Surrogate-model predictions

1. BaAgSb (11-20)/CaCl$_2$ (110): surrogate r2SCAN+rVV10 work of separation 0.4 J/m²
2. HfIr$_3$ (100)/NaHoS$_2$ (10-11): surrogate r2SCAN+rVV10 (remark: this method failed a lab check: work of separation) work of separation 2 J/m²
3. P4/mbm V3B2(100) on P3221 CaIr2P2(0001): surrogate r2SCAN+rVV10 (remark: this method failed a lab check: work of separation) work of separation 4.1 J/m²
4. Hf$_3$Si$_2$ (100)/cubic C (100): surrogate r2SCAN+rVV10 (remark: this method failed a lab check: work of separation) work of separation 4.8 J/m²
5. TiW (100) [bcc (100)]/CoB (001): surrogate r2SCAN+rVV10 work of separation 4.9 J/m²
6. LuPd (111)/Hf (10-10): surrogate r2SCAN+rVV10 work of separation 3.1 J/m²
7. TaSi$_2$ (0001)/fcc Co (100): surrogate r2SCAN+rVV10 work of separation 5.3 J/m²
8. BaAg$_2$ (011)/MgSiAs$_2$ (101): surrogate r2SCAN+rVV10 (remark: this method failed a lab check: work of separation) work of separation 1.1 J/m²
9. Co$_2$MnSi (111)/Zn$_2$V$_2$O$_7$ (110): surrogate r2SCAN+rVV10 (remark: this method failed a lab check: work of separation) work of separation 2 J/m²
10. HoRh (111)/BaNiF$_6$ (11-20): surrogate r2SCAN+rVV10 (remark: this method failed a lab check: work of separation) work of separation 4.7 J/m²
11. AuSn (10-10)/PtTe (0001): surrogate r2SCAN+rVV10 work of separation 0.7 J/m²
12. Fd-3m LuIr2(100) on Pnma Cr3C(011): surrogate r2SCAN+rVV10 work of separation 4.6 J/m²